Surrogate-model predictions

monoclinic HfO2, substitutional Se on the O sublattice paired with a vacancy on the Hf site by ML-estimated HSE06 -> binding energy in the neutral charge state 5.86 eV